Surrogate-model predictions

{"formula": "o-hafnium oxide", "sg": "Pca2_1", "case": "K–P complex (K_i–P_O)", "xc": "ML-hybrid DFT (HSE06)", "pair binding energy for n-type limit, E_F = E_c (positive means attraction) [eV]": 0.42}